Every entry in this file is a machine-learned estimate of what the listed functional would return, not a calculated or measured result. Some random noise has been added.

With the ML-r2SCAN meta-GGA functional, the relaxed work of separation (cost per unit area of detaching the film, with the impurity on the more favourable face) for β-silicon nitride-type silicon nitride (0001) covered first with a sheet density of 4.0e14 fluorine atoms per cm² and then with nickel(111) (remark: not checked against measurements) works out to 1.0 J m⁻².
Result for Se on O's site next to interstitial S in wurtzite BeO (P63mc), ML-HSE06 hybrid DFT level, E_bind for neutral pair from neutral constituents (isolated defects minus complex): 0.91 eV.
We consider a Se substitutional on As adjacent to a Mn interstitial defect (Se$_{As}$–Mn$_{i}$) in cubic BAs (F$\bar{4}$3m), for which the ML-HSE06 hybrid DFT binding energy (positive if they attract) (between neutral defects) is 0.6 eV.
According to ML-r2SCAN meta-GGA, the relaxed work of adhesion for Al3Sc(111) in contact with C49-type titanium disilicide (111) across an interface containing 4.9 atoms/nm² of hydrogen (remark: not checked against measurements) equals about 1.5 J m⁻².
The ML-r2SCAN meta-GGA value of the interfacial segregation energy for interstitial carbon where strontium meets silicon(110) (remark: an idealized interface) is -2.8 eV.
Question: For Ta on Ge's site next to vanadium on Ge's site in diamond-cubic Ge (Fd-3m), what is the pair binding energy for neutral pair from neutral constituents (isolated defects minus complex) in ML-HSE06 hybrid DFT? Answer: 1.1 eV.
Property: relaxed separation work; system: copper(001) on magnesium diboride (10-11) with 3/4 ML of nitrogen where the two meet (remark: not checked against measurements); ML-r2SCAN meta-GGA value: 0.88 J m⁻².
In ML-HSE06 hybrid DFT, the binding energy (positive if they attract) (between neutral defects) associated with a nearest-neighbor Cl<sub>O</sub>–Mo<sub>Sn</sub> pair in α-SnO (P4/nmm, #129) is about 0.8 eV.
Turning to an O–Ga defect pair (O_{Si}–Ga_{Ge}) in zinc-blende Si0.5Ge0.5 (modeled as an ordered alloy), the ML-HSE06 hybrid DFT pair binding energy (neutral pair from neutral constituents, energy released on pairing) amounts to 1.2 eV.
With the ML-HSE06 hybrid DFT functional, the binding energy Eb (positive if bound) for neutral defects for the niobium-tantalum pair (Nb_Si–Ta_Si) in silicon works out to 2.77 eV.
Applied to zinc(0001) on tantalum monoboride (111) with 11.1 atoms/nm² of chlorine between them (remark: not checked against measurements), ML-r2SCAN meta-GGA gives the relaxed interfacial work of separation as 0.2 J m⁻².
For the tungsten–silicon complex (W_B–Si_N) in h-boron nitride (P63/mmc, #194), the E_bind for neutral defects (energy cost of separating the pair) expected from ML-HSE06 hybrid DFT is about 2.1 eV.
Entry for the calcium(111)/C-terminated tungsten carbide (0001) junction incorporating boron impurities at 4.2e14 cm⁻² (remark: this method has passed no lab check, and failed one on pairs that react): ML-r2SCAN+rVV10 relaxed separation work (lower of the values for leaving the impurity on the film or on the substrate) = 3.10 J m⁻².
Using ML-HSE06 hybrid DFT, we find that the E_b (neutral defects, positive means attraction) for the Agᵢ-Clᵢ associate in rutile SnO₂ (P4₂/mnm) is about 2.1 eV.
In ML-r2SCAN+rVV10, the relaxed work of separation (cost per unit area of detaching the film, with the impurity on the more favourable face) associated with the interface between copper(111) and TiSi-terminated pentatitanium trisilicide (0001) containing hydrogen at an areal density of 12.5 nm^-2 (remark: this method has passed no lab check, and failed one on pairs that react) is about 2.2 J m⁻².
The ML-r2SCAN meta-GGA functional places the interfacial segregation energy for a single nitrogen interstitial at an interface site in the ruthenium dioxide/silicon(001) stack (remark: an idealized interface) at -3.30 eV.
Result for nickel arsenide on germanium(001) with an interstitial gold atom at the interface (remark: an idealized interface), ML-r2SCAN meta-GGA level, dopant segregation energy: about -2.3 eV.
The interfacial segregation energy for one iron atom in an interstitial position at the boundary between silicon(001) and a film of ScNiSi (remark: an idealized interface), according to ML-r2SCAN meta-GGA, is about -2.35 eV.
